None of the values below was calculated or measured; each is a machine-learned estimate of what the named method would yield. Some random noise has been added.

ML-predicted r2SCAN+rVV10 predicts the relaxed interfacial work of separation for the Sn(100)-on-Mo2N(101) (anti-anatase structure) interface carrying 7.9e14 atoms/cm² of Al (remark: this method has passed no lab check, and failed one on pairs that react) to be 1.8 J/m2.
The predicted relaxed work of separation for Pd(001) on PbF2(111) (fluorite structure) with B at 13.3 atoms per nm² where the two meet (remark: this method failed a lab check: a work of adhesion's change between two substrates), using ML-predicted r2SCAN+rVV10, is about 0.8 J/m².
Modelling Bi(0001) bonded to matlockite-type BiOCl(001) with Zr at an areal density of 7.4 nm^-2 in between (remark: not checked against measurements) with ML-predicted r2SCAN, one finds that the film-substrate work of separation (including relaxation, with the impurity remaining on the surface where it is more stable) is 0.26 J/m2.
The ML-predicted r2SCAN+rVV10 value of the work of adhesion (energy per area to part the interface into relaxed surfaces, leaving the impurity where the energy is lower) for Ir(111) deposited over Cr at a coverage of 1/2 ML on baddeleyite-type ZrO2(001) (remark: this method failed a lab check: a work of adhesion's change between two substrates) is 2.5 J/m2.
Result for the Ir(001)/pseudobrookite-type Ta3N5(011) junction incorporating 5.3e14 O atoms per square centimetre (remark: not checked against measurements), ML-predicted r2SCAN level, interfacial work of separation (both surfaces relaxed, impurity retained by the one that binds it more strongly): about 1.43 J/m².
Within the ML-predicted r2SCAN+rVV10 approximation, the relaxed adhesion energy (work per area to split the interface, minimized over which surface keeps the impurity) for the Ag(111)/rock salt-type TaN(001) stack with 11.3 O atoms per square nanometre between the layers (remark: this method has passed no lab check, and failed one on pairs that react) takes the value 0.9 J/m2.
